Surrogate-model predictions

Compound	Functional	Remark	W_sep [J/m2]
Pm-3m RuAl(100) on Pnma Ru2Si(010)	ML-estimated r2SCAN+rVV10	-	5.23
LaMg(111) (Pm3̄m)/Si(110) (Fd3̄m) interface	ML-estimated r2SCAN+rVV10	this method failed a lab check: work of separation	2.64
B-ended aluminium diboride-structured HfB₂(0001) with a TiN(001) overlayer	ML-estimated r2SCAN+rVV10	this method has passed no lab check, and failed one on pairs that react	2.48
MnBi(101̄0) (P6₃/mmc)/VRh₃(110) (Pm3̄m) interface	ML-estimated r2SCAN+rVV10	-	3.08
Pnma FeB(210) on P213 RuGe(110)	ML-estimated r2SCAN+rVV10	this method failed a lab check: work of separation	2.77
BaMoO₃(100) (Pm3̄m)/Mn₂Au(110) (I4/mmm) interface	ML-estimated r2SCAN+rVV10	-	1.96
Pm-3m Ti3AlN(100) on P-62m CaAgAs(10-10)	ML-estimated r2SCAN+rVV10	this method failed a lab check: work of separation	2.35
C40-structured VSi₂(112̄1) with an Ir(001) overlayer	ML-estimated r2SCAN+rVV10	this method has passed no lab check, and failed one on pairs that react	5.13
P42/nmc HfO2(001) on Fd-3m ZnCr2O4(100)	ML-estimated r2SCAN+rVV10	-	2.12
ZrB₁₂(110) (Fm3̄m)/AuZn(110) (Pm3̄m) interface	ML-estimated r2SCAN+rVV10	-	2.71
TaN(101̄0) (P6̄m2)/NdSe(100) (Fm3̄m) interface	ML-estimated r2SCAN+rVV10	-	2.03
KZnF₃(100) (Pm3̄m)/Ca₃PN(100) (Pm3̄m) interface	ML-estimated r2SCAN+rVV10	-	1.96
FeSi-structured RhSi(110) with an Ag(111) overlayer	ML-estimated r2SCAN+rVV10	this method has passed no lab check, and failed one on pairs that react	2.16
Fm-3m Ir(110) on Pm-3m CuAu3(111)	ML-estimated r2SCAN+rVV10	-	3.51
Pbcn Mo2C(101) on P-3m1 PtS2(0001)	ML-estimated r2SCAN+rVV10	this method failed a lab check: work of separation	2.1
rutile-structured RuO₂(101) with a Zn(0001) overlayer	ML-estimated r2SCAN+rVV10	this method has passed no lab check, and failed one on pairs that react	1.59
Ba₃SnO(110) (Pm3̄m)/CoPt(001) (P4/mmm) interface	ML-estimated r2SCAN+rVV10	-	1.92
Ti-ended Mn5Si3-structured Ti₅Si₃(0001) with a Cu(111) overlayer	ML-estimated r2SCAN+rVV10	this method has passed no lab check, and failed one on pairs that react	2.93
I4/mcm Hf2Si(101) on P63/mmc Ti2GaN(0001)	ML-estimated r2SCAN+rVV10	-	3.94
TbZn(111) (Pm3̄m)/KErTe₂(101̄4) (R3̄m) interface	ML-estimated r2SCAN+rVV10	this method failed a lab check: work of separation	1.38
PdCoO₂(0001) (R3̄m)/In(110) (I4/mmm) interface	ML-estimated r2SCAN+rVV10	-	3.59
CoSn₂(101) (I4/mcm)/XeF₂(101) (I4/mmm) interface	ML-estimated r2SCAN+rVV10	this method failed a lab check: work of separation	1.82
monazite-structured LaPO₄(010) with a CoAl(110) overlayer	ML-estimated r2SCAN+rVV10	this method failed a lab check: a work of adhesion's change between two substrates	0.56
MgO(100) (Fm3̄m)/CsCuO(110) (Cmcm) interface	ML-estimated r2SCAN+rVV10	-	0.21